# Surrogate-model predictions for materials that may not exist

- antimony trichloride difluoride (space group I-4, no. 82): ML-r2SCAN+rVV10 splitting of the top two valence bands 0.008 eV
- thallium gallium boride (Tl2GaB) (space group R-3, no. 148): ML-r2SCAN (remark: probably metallic, and in good metals electrons carry most of the heat) amorphous limit of the lattice thermal conductivity 0.352 W/(m·K)